Values estimated by a neural network:

| Compound | Theory | Remark | Valence band offset Ev(film) − Ev(substrate) [eV] |
|---|---|---|---|
| P4/nmm AcOCl(001) on Pa-3 MgTe2(110) | ML-r2SCAN+rVV10 with HSE06 band edges | - | -2.60 |
| cubic PtP2(110) on tetragonal ScVO4(101) | ML-r2SCAN+rVV10 with HSE06 band edges | - | 2.70 |
| orthorhombic BaPdS2(010) on cubic BaF2(111) | ML-r2SCAN+rVV10 with HSE06 band edges | - | 4.82 |
| Fm-3m PbS(100) on Fd-3m Lu2Ti2O7(100) | ML-r2SCAN+rVV10 with HSE06 band edges | - | 2.72 |
| cubic CaF2(111) on monoclinic Y2SiO5(10-1) | ML-r2SCAN+rVV10 with HSE06 band edges | - | -2.28 |
| orthorhombic CaNb2O4(100) on defect chalcopyrite ZnIn2Se4(100) | ML-r2SCAN+rVV10 with HSE06 band edges | - | 1.22 |
| P-3m1 CaMg2Sb2(0001) on P21/m TiS3(10-1), fit 2 | ML-r2SCAN+rVV10 with HSE06 band edges | - | 0.78 |
| P213 RuSi(110) on P-4m2 InGaP2(112) [zincblende (110)] | ML-r2SCAN+rVV10 with HSE06 band edges | - | 0.78 |
| I4/mmm Ba4Sb2O(001) on P63mc AlN(11-20) | ML-r2SCAN+rVV10 with HSE06 band edges | - | 2.65 |
| orthorhombic SrZnO2(101) on hexagonal LiO(10-12) | ML-r2SCAN+rVV10 with HSE06 band edges | - | 0.28 |
| rhombohedral RbLuS2(0001) on cubic GaN(110) | ML-r2SCAN+rVV10 with HSE06 band edges | - | 2.59 |
| cubic antiperovskite Ca3PN(110) on rhombohedral RbSmSe2(10-14) | ML-r2SCAN+rVV10 with HSE06 band edges | 4f levels left out | 1.91 |
| tetragonal K2MgH4(001) on monoclinic Ta2O5(100) | ML-r2SCAN+rVV10 with HSE06 band edges | - | 2.36 |
| olivine-type Ca2GeO4(100) on tetragonal CuInS2(101) | ML-r2SCAN+rVV10 with HSE06 band edges | - | -2.17 |
| cubic SrO(100) on hexagonal MoS2(0001) | ML-r2SCAN+rVV10 with HSE06 band edges | - | 0.14 |
| tetragonal Pb2ZrTiO6(100) [perovskite (110)] on tetragonal BaSrTi2O6(100) [perovskite (110)] | ML-r2SCAN+rVV10 with HSE06 band edges | - | 0.51 |
| tetragonal SrCu2O2(100) on SiC(100) [F-43m] | ML-r2SCAN+rVV10 with HSE06 band edges | - | -0.35 |
| cubic MgS(100) on Sr2BiPO6(10-14) [R-3] | ML-r2SCAN+rVV10 with HSE06 band edges | - | 0.52 |
| 4H-CdBr2(0001) on trigonal SrZn2P2(0001) | ML-r2SCAN+rVV10 with HSE06 band edges | - | -3.39 |
| trigonal SrMg2N2(0001) on SiC(110) [F-43m] | ML-r2SCAN+rVV10 with HSE06 band edges | - | -0.05 |
| cubic Si(100) on hexagonal LiO(10-10) | ML-r2SCAN+rVV10 with HSE06 band edges | - | 1.22 |
| anti-Ruddlesden-Popper Ca4P2O(110) on tetragonal Bi2OS2(001) | ML-r2SCAN+rVV10 with HSE06 band edges | - | 1.16 |
| orthorhombic Bi2TeO6(010) on cubic HfO2(110) | ML-r2SCAN+rVV10 with HSE06 band edges | - | 0.25 |
| tetragonal KrF2(101) on tetragonal InGaAs2(112) [zincblende (110)] | ML-r2SCAN+rVV10 with HSE06 band edges | - | -2.77 |